Estimated by a model fitted to DFT

- Ra(110) [Im-3m] grown on TaB2(0001) [P6/mmm]: surrogate r2SCAN+rVV10 ideal work of separation 2.5 J/m2
- V3B2(100) [P4/mbm] grown on La(100) [Fm-3m]: surrogate r2SCAN+rVV10 ideal work of separation 3.1 J/m2
- Pd4Se(100) [P-421c] grown on ZrH2(101) [I4/mmm]: surrogate r2SCAN+rVV10 ideal work of separation 3.1 J/m2
- Pt(110) [Fm-3m] grown on KPrS2(0001) [R-3m]: surrogate r2SCAN+rVV10 (remark: this method failed a lab check: work of separation) ideal work of separation 0.7 J/m2